# Predictions of a model fitted to DFT for known or invented materials (not first-principles results)

Q: What does ML-r2SCAN+U give for cobalt aluminum oxide (CoAl2O4) [P3m1]?
A: The clamped-ion dielectric permittivity ε(∞) is 3.4.

Task: estimate the ML-DFT-r2SCAN result for Li4Y4Mg3Si2S15 [Pna2_1].
Answer: r2SCAN high-frequency relative permittivity 5.2

Task: estimate the ML-DFT-HSE06 result for KBa5Nb3O14 [Ama2].
Answer: clamped-ion dielectric permittivity ε(∞) 3.6

Q: What does ML-r2SCAN+U and HSE06 give for InP3O8 [P1]?
A: The clamped-ion dielectric permittivity ε(∞) is 2.7.

Q: What does ML-DFT-r2SCAN give for Sc3AlBi8S16Br4 [P63/mmc]?
A: The r2SCAN high-frequency relative permittivity is 7.7.

Q: What does ML-DFT-HSE06 give for Ba2MnNbO6 [C2/m]?
A: The clamped-ion dielectric permittivity ε(∞) is 4.9.

Q: What does ML-DFT-r2SCAN give for LuWO4Br [P4/nmm]?
A: The clamped-ion dielectric permittivity ε(∞) is 3.5.

Q: What does ML-r2SCAN and HSE06 give for CuPdO3 [P-1]?
A: The clamped-ion dielectric permittivity ε(∞) is 8.